Crystal & Symmetry & Case & Method & Remark & Result \\
\hline
film of cubic TaN (100) on monoclinic TiS$_{3}$ (001) & - & - & ML-r2SCAN+rVV10 with HSE06 band edges & this method failed a lab check & electron barrier 0.21 eV \\
gallium americium oxide (GaAmO$_{3}$) & C2/c & - & ML-r2SCANh & - & electronic permittivity 4.20 \\
Al2WO6 & P-31m & interstitial Na & an ML model of the study of a defect (r2SCAN, against HSE06's band edges, with one trapped carrier's self-interaction removed) & further charges may be stable & defect's formation energy in mid-gap, under the growth that favours it 2.08 eV \\
Al$_{0.75}$Ga$_{0.25}$As/AlAs$_{0.5}$P$_{0.1875}$Sb$_{0.3125}$ heterojunction, coherently strained to (001)-oriented InP & - & - & ML-HSE06 + spin-orbit coupling & this method failed a lab check & electron barrier from the first layer into the second -0.04 eV \\
AuF$_{8}$N$_{2}$Re & C2/m & - & ML-r2SCAN+rVV10 & - & shear modulus 7.1 GPa \\
GaSb/In$_{0.1875}$Al$_{0.8125}$As$_{0.125}$Sb$_{0.875}$ heterojunction, coherently strained to (001)-oriented InAs & - & - & ML-HSE06 + spin-orbit coupling & this method failed a lab check & electron barrier from the first layer into the second 0.39 eV \\
amorphous Si36S64 & - & - & ML-r2SCAN+rVV10 & a learned potential made the glass & Young's modulus 13.9 GPa \\
sodium magnesium indium telluride (NaMg$_{2}$InTe$_{4}$) & I$\bar{4}$2m & neutral Na vacancy, sodium chemical potential at its upper limit & ML-r²SCAN & - & formation energy 2.73 eV \\
PdSeTe & P2$_{1}$/m & neutral Se vacancy, selenium chemical potential at its upper limit & ML-r²SCAN & - & formation energy 1.27 eV \\
Ge$_{7}$Mn$_{6}$Ru$_{6}$Tc$_{3}$Ti$_{2}$(2$\bar{1}$$\bar{1}$1) & P3 & - & ML-PBEsol & - & work function 4.62 eV \\
ordered ZnSe$_{0.75}$S$_{0.25}$ & P$\bar{4}$3m & substitutional Au on the Zn site, growth conditions giving the lowest defect formation energy & ML-r2SCAN with HSE06 band edges & further charges may be stable & formation energy with Fermi level in mid gap 0.82 eV \\
amorphous Zr75Ge15Y5Zn5 oxide & - & - & ML-r2SCAN with HSE06's shift & a learned potential made the glass; this method failed a lab check & estimated Tauc gap 5.12 eV \\
CsIn(HAsO4)2 & P-1 & - & ML-r²SCAN & - & bulk modulus 41.9 GPa \\
I dissolved in Ag at 400 K & - & - & ML-r²SCAN & - & free energy of segregation to grain boundaries -0.70 eV \\
Au$_{2}$BaCu$_{2}$S$_{5}$Si & R$\bar{3}$m & - & ML-r²SCAN & - & electronic permittivity 6.69 \\
amorphous Se87Ti13 oxynitride with 35% N & - & - & ML-r²SCAN & a learned potential made the glass & formation energy -1.18 eV/atom \\
Ni$_{3}$Si/GaAs (110) interface & - & - & ML-r2SCAN with HSE06 band edges & this method failed a lab check & electron barrier 0.55 eV \\
scandium borate & R$\bar{3}$c & O vacancy & ML-r2SCAN with HSE06 band edges & further charges may be stable & transition level above valence band (0/-1) 5.78 eV \\
Sr$_{0.5}$Pb$_{0.5}$Sn$_{0.75}$Ti$_{0.25}$O$_{3}$/KTaO$_{3}$ heterojunction, coherently strained to (001)-oriented AgNbO$_{3}$ & - & - & an ML model of a dielectric-dependent hybrid + spin-orbit coupling & this method failed a lab check & electron barrier from the first layer into the second -1.09 eV \\
Ba$_{2}$GeSe$_{2}$Te$_{2}$(100) & P2$_{1}$/m & - & ML-r²SCAN & - & ionization potential 5.00 eV \\
AgRh2P & Pnma & - & ML-r2SCAN, quasi-harmonic to first order & - & mean linear thermal expansion at 300 K by r2SCAN 12.1 10⁻⁶/K \\
MnFe6Ga & P-6m2 & - & ML-r²SCAN & - & plasma frequency 3.44 eV \\
Hg12Bi & I4/mmm & - & ML-r²SCAN & - & plasma frequency 5.11 eV \\
lithium strontium cobalt oxide (LiSr$_{4}$CoO$_{6}$) & C2/m & - & ML-r2SCAN+rVV10 & - & bulk modulus 100 GPa \\